To the reader: each result here is what a machine-learned model estimates the named functional would give, not a calculation or measurement. Some random noise has been added.

For the Be_Si substitutional defect at the plane of contact between V (bcc) and SiGe(110) (remark: an idealized interface), ML-estimated r2SCAN gives the segregation energy (dopant energy at the best interface site minus that inside the semiconductor) as -1.46 eV.
The entry for the PdGe/Si(001) heterointerface hosting the Cl interstitial (remark: an idealized interface) records the ML-estimated r2SCAN bulk-to-interface segregation energy as -1.5 eV.
The ML-estimated r2SCAN data give the segregation energy (minimum dopant energy over interface sites minus its energy within the semiconductor) for the Pt interstitial at the SiGe(001) face beneath a layer of YSn3 (remark: an idealized interface) as -3.4 eV.
Question: For a single Nb interstitial at the interface between Tl (hcp) and Ge(110) (remark: an idealized interface), what is the segregation energy (best interface site versus semiconductor bulk, negative values favour pile-up) in ML-estimated r2SCAN? Answer: -1.73 eV.
Within ML-estimated r2SCAN, the segregation energy (minimum dopant energy over interface sites minus its energy within the semiconductor) for the Pd interstitial at the plane of contact between amorphous TiO2 and Ge(001) (remark: an idealized interface; a learned potential made the glass) comes to about -0.4 eV.
ML-estimated r2SCAN | Li at an interstitial site at the interface between LaPt2 and Ge(111) (remark: an idealized interface) | segregation energy (negative when the best interface site is more stable than a site inside the semiconductor) | -0.81 eV
For an interface between Li (bcc) and Si(001) containing the Al-on-Si substitution (remark: an idealized interface), ML-estimated r2SCAN gives the segregation energy per dopant atom as about -1.49 eV.
In the case of a substitutional B atom located at the Si(001)/V3Ir (relaxed from COD 1523683) boundary (remark: an idealized interface), the segregation energy from ML-estimated r2SCAN is -0.7 eV.
Based on ML-estimated r2SCAN, the solute segregation energy (energy with the dopant at its preferred interface site less that with it in the semiconductor) for the amorphous Zn0.7Zr0.3O1.3/Si(001) heterointerface hosting one Al atom in an interstitial position (remark: an idealized interface; a learned potential made the glass) is estimated at -4.7 eV.
The short answer is that the ML-estimated r2SCAN segregation energy (negative when the best interface site is more stable than a site inside the semiconductor) for the Zn interstitial placed at the CuAl-on-Si(110) interface (remark: an idealized interface) is -2.5 eV.
Note on the Zr/Si(111) interface with the Ta_i defect (remark: an idealized interface): interface segregation energy with ML-estimated r2SCAN is -2.55 eV.
